ML estimates for possibly hypothetical materials.

With ML-r²SCAN, we obtain for the a-SiO2/a-HfO2 interface with Tm–Mg oxide interlayer (cation ratio 50:50) (remark: a learned potential made the glass; this method failed a lab check; the HfO2 is largely crystalline) a Vth change of -0.292 V.
With ML-r²SCAN, we obtain for the a-SiO2/a-HfO2 interface with In–Sc oxide interlayer (cation ratio 50:50, total cation dose 3.6×10¹⁴ cm⁻²) (remark: a learned potential made the glass; this method failed a lab check; the HfO2 is largely crystalline) a Vth change of -0.121 V.